{"formula": "amorphous 64.6GeO2–24.2Ga2O3–11.2HfO2 (mol%)", "xc": "ML-r2SCAN with HSE06's shift", "remark": "a learned potential made the glass; this method failed a lab check", "predicted optical band gap E_g from the Tauc plot [eV]": 4.10}
{"formula": "NaSrSi3NiP5", "sg": "#4", "xc": "ML-r2SCAN+rVV10", "incompressibility [GPa]": 63}
{"formula": "TiN(001)/TeO2(101)", "xc": "ML-r2SCAN+rVV10", "remark": "this method failed a lab check", "work of separation [J/m^2]": 1.38}
{"formula": "NiGaF5", "sg": "P21212", "xc": "ML-r2SCAN+U", "hole mass [m_e]": 21.2}
{"formula": "tetragonal Sn(101)/cubic NaF(100)", "xc": "ML-r2SCAN+rVV10", "remark": "this method failed a lab check", "work of separation [J/m^2]": 0.26}
{"formula": "GeAs2Te4", "sg": "#166", "case": "H interstitial", "xc": "an ML model of the study of a defect (r2SCAN+rVV10, against HSE06's band edges)", "remark": "further charges may be stable", "defect formation energy at mid-gap under the most favorable growth conditions [eV]": 1.54}
{"formula": "K3ThNF4", "sg": "#20", "xc": "ML-r²SCAN", "heat of formation [eV per atom]": -2.88}
{"formula": "TbZrO3F", "sg": "#4", "xc": "ML-r2SCAN, quasi-harmonic to first order", "mean linear thermal expansion coefficient at 300 K from r2SCAN [10⁻⁶/K]": 8.0}